At the ML-r²SCAN level, a-Al$_4$Ni$_{29}$Ta$_{67}$ (remark: a learned potential made the glass) shows a density of 14.60 g/cm³.
At the ML-r²SCAN+rVV10 level, melt-quenched amorphous Al$_2$O$_3$-La$_2$O$_3$-SiO$_2$-Ta$_2$O$_5$ (29.1 mol% SiO$_2$, 27.4 mol% La$_2$O$_3$ and 10.3 mol% Ta$_2$O$_5$, balance Al$_2$O$_3$) (remark: a learned potential made the glass) shows a density of 4.93 g/cm³.
According to ML-r²SCAN, a-Mo$_{85}$W$_{15}$ (remark: a learned potential made the glass) has a density of 11.29 g/cm³.
At the ML-r²SCAN level, melt-quenched amorphous Nb$_{13}$P$_{29}$Si$_{58}$ (remark: a learned potential made the glass) shows a density of 3.96 g/cm³.
According to ML-r²SCAN+rVV10, amorphous Sn63In37 oxide (remark: a learned potential made the glass) has a density of 6.70 g/cm³.
At the ML-r²SCAN+rVV10 level, melt-quenched amorphous HfO$_2$-SrO-ZrO$_2$-Nb$_2$O$_5$ (25.7 mol% SrO, 24.6 mol% ZrO$_2$ and 7 mol% Nb$_2$O$_5$, balance HfO$_2$) (remark: a learned potential made the glass) shows a density of 6.57 g/cm³.
According to ML-r²SCAN+rVV10, melt-quenched amorphous As$_{20}$Ge$_{16}$Se$_{64}$ (remark: a learned potential made the glass) has a density of 4.23 g/cm³.
According to ML-r²SCAN+rVV10, amorphous In61Si22Al11Ga6 oxide (remark: a learned potential made the glass) has a density of 5.42 g/cm³.
According to ML-r²SCAN+rVV10, amorphous Si61Al35P4 oxide (remark: a learned potential made the glass) has a density of 2.40 g/cm³.
At the ML-r²SCAN+rVV10 level, melt-quenched amorphous Si$_{0.87}$W$_{0.13}$O$_{2.13}$ (remark: a learned potential made the glass) shows a density of 2.83 g/cm³.
At the ML-r²SCAN+rVV10 level, melt-quenched amorphous In$_{0.91}$Zn$_{0.05}$Si$_{0.04}$O$_{1.495}$ (remark: a learned potential made the glass) shows a density of 6.69 g/cm³.
At the ML-r²SCAN+rVV10 level, amorphous Hf44Mg33Al19Ta4 oxide (remark: a learned potential made the glass) shows a density of 6.79 g/cm³.
At the ML-r²SCAN+rVV10 level, amorphous Ge47Sb22Se31 (remark: a learned potential made the glass) shows a density of 5.22 g/cm³.
At the ML-r²SCAN+rVV10 level, amorphous Si58Al27B15 oxide (remark: a learned potential made the glass) shows a density of 2.29 g/cm³.
According to ML-r²SCAN+rVV10, melt-quenched amorphous Ta$_2$O$_5$-TiO$_2$-SrO (32.5 mol% Ta$_2$O$_5$ and 6.6 mol% SrO, balance TiO$_2$) (remark: a learned potential made the glass) has a density of 6.07 g/cm³.
At the ML-r²SCAN+rVV10 level, melt-quenched amorphous SnO$_2$-In$_2$O$_3$-WO$_3$ (25 mol% In$_2$O$_3$ and 16.2 mol% WO$_3$, balance SnO$_2$) (remark: a learned potential made the glass) shows a density of 6.78 g/cm³.